# Values estimated by a neural network for materials that may not exist

ML-r2SCAN+rVV10 run on silicon (111) covered by lithium hydroxide (001) (remark: this method failed a lab check) finished: ideal work of separation = 0.3 J/m2